Predictions of a model fitted to DFT for known or invented materials

ML-r²SCAN+rVV10 run on a-Zn0.62Ga0.23Sn0.15O1.265 (remark: a learned potential made the glass) finished: Young's modulus = 104 GPa
ML-r2SCAN run on cubic TiPdCuSn in F-43m finished: shear modulus = 28 GPa
ML-r²SCAN with HSE06's shift run on amorphous Zr92Te8 oxide (remark: a learned potential made the glass; this method failed a lab check) finished: predicted Tauc gap = 4.6 eV
ML-r2SCAN run on amorphous Al2O3–crystalline Ti3SbC4 interface, with 2 interfacial O atoms per nm² (remark: a learned potential made the glass; this method failed a lab check) finished: effective work function = 3.7 eV
ML-r²SCAN+rVV10 run on amorphous Sb17Se71Te12 (remark: a learned potential made the glass) finished: density = 4.9 g/cm³
ML-HSE06 run on (11-3) monoclinic CuAuF5 surface in P21/c, from the bulk band edges finished: ionization potential = 9.5 eV
ML-HSE06 run on triclinic KTl8ScTe6 in P-1 finished: predicted band gap = 1.0 eV
ML-r2SCAN run on tetragonal PdSc4N3 in P4/mmm finished: energy of formation = -1.8 eV per atom
ML-r2SCAN run on (0001) rhombohedral Hf24C9I2N4 surface in R-3m finished: surface energy = 1.0 J/m²
ML-HSE06 run on SrWO4 in I41/a, N on O's site (remark: further charges may be stable) finished: transition level above valence band (0/-1) = 2.6 eV
ML-r²SCAN with HSE06 band edges run on rhombohedral Si5O(PO4)6 in R-3, H incorporated on the O sublattice, in the growth that favours it most (remark: further charges may be stable) finished: formation energy with Fermi level in mid gap = 2.0 eV
ML-r²SCAN+rVV10 with HSE06 band edges run on cubic KF (100)/trigonal AgScSe2 (0001), coincidence cell 2 finished: valence offset (film less substrate) = -4.5 eV
ML-r²SCAN+U+rVV10 run on trigonal CaMn2I6 in P-31m finished: mean electron mass = 2.1 electron masses
ML-r²SCAN+rVV10 run on I4/mmm NbGa3(101) on P42/mnm Bi2MgO6(100) (remark: this method failed a lab check) finished: work of separation = 4.5 J/m²
ML-HSE06 run on (100) cubic Mg2SnS4 surface in I-43m, from the bulk band edges finished: ionization potential = 7.6 eV
ML-r2SCAN run on a-Hf0.55Al0.32Ba0.13O1.71 (remark: a learned potential made the glass) finished: static dielectric constant = 15
ML-r2SCAN run on tetragonal Cs2KLaF6 in I-42m finished: mean electron mass = 0.5 electron masses
ML-r²SCAN+rVV10 run on monoclinic U2NiTe4 in P21/c finished: energy of formation = -0.9 eV per atom
ML-r2SCAN run on cubic Fe in Fm-3m, dilute limit of In doping finished: heat of solution from its element = 1.1 eV
ML-r²SCAN+rVV10 with HSE06 band edges run on Ni (111) deposited on rock salt-type LiCl (110) finished: electron barrier = 3.7 eV
ML-r2SCAN run on hexagonal Tb2Mn3Si in P63/mmc, neutral Mn vacancy, Mn-rich finished: defect formation energy = 1.3 eV
ML-r2SCAN run on amorphous HfO2–crystalline TiWN2 interface, with 4.5 interfacial O atoms per nm² (remark: a learned potential made the glass) finished: unrelaxed work of separation = 4.7 J/m²
ML-HSE06 run on tetragonal Be2GeSiAs4 in I-4, As vacancy (remark: further charges may be stable) finished: transition level above valence band (+1/0) = 0.4 eV
ML-r²SCAN+rVV10 run on Pnma Co2Si(101) on P-3m1 Nd2O2Se(0001) (remark: this method failed a lab check) finished: work of separation = 1.7 J/m²
ML-r²SCAN+rVV10 with HSE06 band edges run on cubic AlSb (110)/orthorhombic Ta3N5 (001), coincidence cell 3 finished: valence offset (film less substrate) = 1.6 eV
ML-r2SCAN run on tetragonal CaB2C2 in I4/mcm, at 300 K finished: isotopically pure lattice thermal conductivity = 40 W/(m K)
ML-r2SCAN run on Si (110)–BaGe interface, with Bi segregated at the interface finished: interface energy = 0.4 J/m²
ML-r2SCAN run on tetragonal Ba8Zr6C6N11 in P42/mnm finished: energy of formation = -1.1 eV per atom
ML-HSE06 run on LiGaW2O8 in P2/c, Cu on O's site (remark: further charges may be stable) finished: transition level above valence band (0/-1) = 3.8 eV
ML-r²SCAN+rVV10 run on trigonal Ca3Cu5Bi2As5Se5 in P3m1 finished: shear modulus = 26 GPa
ML-r²SCAN+rVV10 run on Zn0.72P0.28 amorphous alloy (remark: a learned potential made the glass) finished: Young's modulus = 72 GPa
ML-HSE06 run on Ra2HfO4 in I4/mmm finished: predicted band gap = 4.8 eV